# Output of a DFT surrogate for possibly hypothetical materials (not calculations)

1. Na₂PtSe₂ in Cmc2₁, no. 36, selenium-site phosphorus, in the growth environment that most promotes this defect: ML-r2SCAN with HSE06 band edges (remark: further charges may be stable) defect formation enthalpy with the Fermi energy at midgap 1.31 eV